Source of all values: a machine-learned model estimating the named method's output, not calculations or measurements. Some random noise has been added.

For the binding energy (positive if they attract) (between neutral defects) for Li on Ge's site next to S on Si's site in zinc-blende SiGe (F-43m, an ordered alloy), the surrogate HSE06 value is 3.4 eV.
With surrogate HSE06, the binding energy E_b for neutral defects (isolated defects minus complex) for a substitutional barium impurity at the germanium site paired with a substitutional scandium impurity at the germanium site (Ba_Ge–Sc_Ge) in zincblende Si0.5Ge0.5 (F-43m, an ordered alloy) is 1.37 eV.
Entry for a vacancy decorated with four Be on adjacent substitutional sites in Ge (germanium) after capturing a single vanadium interstitial: surrogate HSE06 interstitial detachment energy (cost of moving the added interstitial far from the cluster, all species neutral) = 2.5 eV.
In surrogate HSE06, the E_b for neutral pair from neutral constituents (positive = bound) associated with the H_{Ge}–Zn_{Ge} center in zinc-blende SiGe (an ordered alloy) is 1.0 eV.
For reference, the surrogate HSE06 pair binding energy (neutral defects, energy cost of separating the pair) for F on Ge's site next to La on Ge's site in diamond-cubic Ge (Fd-3m) is about 4.0 eV.
Evaluating the total binding energy (neutral cluster relative to all its separate neutral parts, positive if bound) for the N3InV cluster in diamond cubic Si (Fd-3m) with surrogate HSE06 gives 8.5 eV.
In the surrogate HSE06 description of the complex formed when one Hf atom in an interstitial position joins a single Al3V defect in diamond cubic silicon (Fd-3m), the interstitial detachment energy (cost of moving the added interstitial far from the cluster, all species neutral) is 1.8 eV.
The surrogate HSE06 prediction for the E_bind (neutral defects, positive = bound) of boron on a lattice site adjacent to nickel on a lattice site in diamond cubic silicon (#227) is -0.4 eV.
The value we adopt for the surrogate HSE06 stepwise interstitial binding energy of a single W interstitial added to a vacancy decorated with four Al on adjacent substitutional sites in diamond cubic silicon (Fd-3m, #227) (remark: all defects neutral) is 2.1 eV.
For the Zn–vacancy complex (Zn(i)–V(Ge)) in zinc-blende Si0.5Ge0.5 (an ordered alloy), the binding energy Eb (neutral defects, energy cost of separating the pair) at the surrogate HSE06 level of theory is 4.30 eV.
The surrogate HSE06 functional places the interstitial detachment energy (cost of moving the added interstitial far from the cluster, all species neutral) for an interstitial H atom held at the vacancy-dopant cluster B2V in Ge at 2.6 eV.
The surrogate HSE06 functional places the total vacancy-dopant binding energy for a vacancy whose nearest neighbours include one As and three Te in diamond-cubic Ge (remark: all defects neutral) at about 8.4 eV.
The surrogate HSE06 association energy (neutral defects, positive = bound) for a substitutional Hf atom adjacent to a substitutional N atom in Si-I is about 1.7 eV.
Turning to a substitutional vanadium impurity next to a substitutional ruthenium impurity in germanium, the surrogate HSE06 binding energy E_b for neutral pair from neutral constituents (> 0 is attractive) amounts to 1.9 eV.
As for a F interstitial defect paired with a Nb interstitial defect in zinc-blende GeSi (ordered alloy), the binding energy (positive if they attract) (between neutral defects) with surrogate HSE06 comes out at 1.21 eV.
With the surrogate HSE06 functional, the pair binding energy (> 0 is attractive) for neutral defects for the (Au_i–W_Si) defect complex in diamond cubic Si works out to 3.3 eV.
For a system consisting of interstitial W attached to a dopant-vacancy complex of composition Te4V in silicon-I (remark: all defects neutral), the surrogate HSE06 incremental interstitial binding energy is 0.2 eV.
